# A fitted model's guesses for possibly hypothetical materials

ML-RPBE run on RaIrO3 (C2/m), (100) face finished: O adsorption energy (RPBE) = 1.3 eV
ML-HSE06 hybrid DFT run on BaMgSi (P63/mmc), Si vacancy (remark: further charges may be stable) finished: (+/0) donor level above the valence band = 0.3 eV
ML-HSE06 hybrid DFT run on Na2GeS3 (Cc), (010) face, from the bulk band edges finished: VBM depth below vacuum = 6.0 eV
ML-r2SCAN meta-GGA run on bcc elemental chromium, silver dissolved at low concentration finished: ΔH_sol (elemental solute reference) = 1.9 eV
ML-r2SCAN meta-GGA run on NaSc2Mn4Bi2P4 (P-43m) finished: modulus of rigidity (G) = 30 GPa
ML-r2SCAN meta-GGA run on Ta4Tc3Mo3C8 (P-4m2) finished: modulus of rigidity (G) = 194 GPa
ML-HSE06 hybrid DFT run on LuNbO4 (C2/c) finished: predicted band gap E_g = 5.2 eV
ML-r2SCAN meta-GGA run on RbAu3Ga2 (Pnma) finished: modulus of rigidity (G) = 22 GPa
ML-DFT (PBEsol) run on V2InC (P63/mmc) finished: modulus of rigidity (G) = 107 GPa
ML-r2SCAN meta-GGA run on melt-quenched amorphous Ti0.85Sr0.15O1.17N0.45 (remark: a learned potential made the glass) finished: static dielectric constant ε_0 = 30
ML-HSE06 hybrid DFT run on ordered Zn0.5Cd0.5SiP2 (I-4), chromium substituting for cadmium (Cr_Cd) (remark: further charges may be stable) finished: (0/-) acceptor level above the valence band = 1.5 eV
ML-r2SCAN meta-GGA run on Ce3CuSnS7 (P63) finished: predicted band gap E_g = 0.8 eV
ML-r2SCAN meta-GGA run on PbSi9O20 (I-4), (100) face finished: VBM depth below vacuum = 7.2 eV
ML-r2SCAN with hybrid band edges run on amorphous Al0.6Sn0.4N1.13/4H-SiC interface (remark: a learned potential made the glass; this method failed a lab check) finished: electron barrier height = -1.0 eV
ML-r2SCAN meta-GGA run on amorphous Al2O3/Cu3Mo interface (remark: a learned potential made the glass; this method failed a lab check) finished: effective work function of the metal on the dielectric = 4.0 eV
ML-r2SCAN+U run on AgYFeAsO6 (P21), Y–Ag exchange defect, charge: 0 finished: swap energy ΔE_swap for two nearby atoms = 1.0 eV